Surrogate-model predictions

With estimated r2SCAN+rVV10, we obtain for Ni₃S₂(101̄1) (R32) with a Ru(0001) (P6₃/mmc) overlayer a separation work of 2.92 J/m^2. Calculations on Bi₄Se₃(0001) (R3̄m) with an Y₂BiO₂(001) (I4/mmm) overlayer with estimated r2SCAN+rVV10 yield a separation work of 2.56 J/m^2. With estimated r2SCAN+rVV10, we obtain for MnO(100) (Fm3̄m) with a CdZnTe₂(001) (P4̄m2) [zincblende (100)] overlayer a separation work of 0.73 J/m^2. With estimated r2SCAN+rVV10, we obtain for Pbam Ru5Si3(010) on Cmcm ZrSi(111) a separation work of 3.76 J/m^2. With estimated r2SCAN+rVV10, we obtain for the interface between Hf(0001) and C-terminated ζ-Fe2N-structured W₂C(110) (remark: this method has passed no lab check, and failed one on pairs that react) an ideal work of separation (W_sep) of 4.79 J/m^2. Calculations on Pm-3m Ba3SnO(110) on R3m NiS(11-20) with estimated r2SCAN+rVV10 yield a separation work of 1.68 J/m^2. Calculations on P63/mcm Y5Ge3(10-10) on F-43m CdSe(110) with estimated r2SCAN+rVV10 (remark: this method failed a lab check: work of separation) yield a separation work of 1.94 J/m^2. Calculations on Cmcm NiB(111) on I4/mcm Mo2B(001) with estimated r2SCAN+rVV10 yield a separation work of 5 J/m^2.